According to ML-r2SCAN+rVV10, the SrHCl(001) (P4/nmm)/BaSe(100) (Fm-3m) interface (remark: this method failed a lab check) has a work of separation of 0.37 J/m².